# ML estimates (not first-principles results)

ML-DFT-r2SCAN run on RbGe3N7 (P21/m) finished: directionally averaged lattice thermal conductivity κl at 300 K for a monoisotopic composition (Peierls–Boltzmann equation, r2SCAN) = 5.1 W/(m K)
ML-r²SCAN+rVV10 run on Cu(100) (Fm-3m)/Li2Te(111) (Fm-3m) interface, lattice match 2 (remark: this method failed a lab check) finished: work of separation = 0.78 J m⁻²
ML-DFT-HSE06 run on Bi2Ca6AsP (10-1) surface (P2_1/c, No. 14), from the bulk band edges finished: VBM depth below vacuum = 3.64 eV
ML-r²SCAN+rVV10 with HSE06 band edges run on NaCl(100) (Fm-3m) on an AgCuS(110) (Cmcm) substrate, lattice match 2 finished: valence band offset ΔEv (positive if lower in the substrate) = -3.47 eV
ML-DFT-r2SCAN run on Cu, dilute Ta impurity finished: E_sol relative to the pure solute element = 1.39 eV
ML-DFT-r2SCAN run on ScSi2 (114) surface (I4_1/amd, No. 141) finished: surface formation energy = 1.03 J m⁻²
ML-DFT-r2SCAN run on CsLiSe2O7 (P-1) finished: r2SCAN electronic dielectric constant = 2.50
ML-r²SCAN+rVV10 with HSE06 band edges run on single-layer HfSe2 on a Pt(100) electrode (remark: this method failed a lab check) finished: ΦBn = 0.49 eV
ML-HSE06+D3 run on YCsSe2 (P6_3/mmc, No. 194) finished: formation energy = -1.99 eV/atom
ML-r²SCAN+rVV10 run on H16C12BrN2O (P-1, No. 2) finished: formation energy = -0.12 eV/atom
ML-r²SCAN+rVV10 with HSE06 band edges run on P-43m Cu3NbS4(100) on P4/nmm NdSF(001) (remark: 4f levels left out) finished: valence band offset ΔEv (positive if lower in the substrate) = 0.90 eV
ML-r²SCAN+rVV10 run on amorphous aluminum scandium hafnium oxynitride (Sc/(Al+Sc+Hf) = 0.31, Hf/(Al+Sc+Hf) = 0.13, N/(N+O) = 0.46) (remark: a learned potential made the glass) finished: E_form = -2.53 eV/atom
ML-DFT-r2SCAN run on crystalline Au3Ba on top of a-Al2O3 (remark: a learned potential made the glass) finished: work of separation with slabs frozen at the interface geometry = 1.33 J m⁻²
ML-DFT-HSE06 run on CuBSe2 (Pna2_1, No. 33), silicon replacing boron (Si_B) (remark: further charges may be stable) finished: acceptor level (-1/0) above Ev = 1.59 eV
ML-r²SCAN with HSE06 band edges run on Pb3ZrHf2O9 (P-3), Hf vacancy (remark: further charges may be stable) finished: donor level (0/+1) above Ev = 0.51 eV
ML-DFT-r2SCAN run on amorphous H-Si-C-N (13 at.% Si, 11 at.% C and 11 at.% N, balance H, mass density 2.166 g cm⁻³) (remark: a learned potential made the glass) finished: static relative permittivity = 5.94